A fitted model's guesses for possibly hypothetical materials

monoclinic Au35PtGa3Sc8Ba3 (space group C2/m, No. 12) / ML-DFT (r2SCAN) / estimated band gap: 0.00 eV
monoclinic Au4Sr8Ba (space group C2/m, No. 12) / ML-DFT (r2SCAN) / estimated band gap: 0.00 eV
monoclinic Al4CdP4Se (space group Cm, No. 8) / ML-TASK / estimated band gap: 2.74 eV
orthorhombic RuPdSn4Cd2Mn2O18 (space group Cmcm, No. 63) / ML-DFT (r2SCAN) / estimated band gap: 0.38 eV
cubic RuTiSr2O6 (space group Fm-3m, No. 225) / ML-DFT (r2SCAN) / estimated band gap: 0.00 eV
trigonal Pd5C3Bi (space group P-3m1, No. 164) / ML-r2SCAN+rVV10 / estimated band gap: 0.00 eV
triclinic CuHoS2 (space group P-1, No. 2) / ML-DFT (r2SCAN) (remark: 4f levels left out) / estimated band gap: 1.58 eV
TaMoGa (space group P4/nmm) / ML-r2SCAN+rVV10 / estimated band gap: 0.00 eV
triclinic Ge7PtSi8 (space group P-1, No. 2) / ML-DFT (r2SCAN) / estimated band gap: 0.00 eV
tetragonal Al5Cd3Ac2 (space group P-4m2, No. 115) / ML-r2SCAN+rVV10 / estimated band gap: 0.00 eV
cubic InDySrRbO6 (space group F-43m, No. 216) / ML-DFT (r2SCAN) (remark: 4f levels left out) / estimated band gap: 0.00 eV
monoclinic VFeHC (space group Cm, No. 8) / ML-DFT (r2SCAN) / estimated band gap: 0.00 eV